Predictions of a model fitted to DFT for real and hypothetical materials

Calculations on a dilute Si solute in zirconium [P6_3/mmc] with ML-r2SCAN yield an E_sol relative to the pure solute element of -0.98 eV.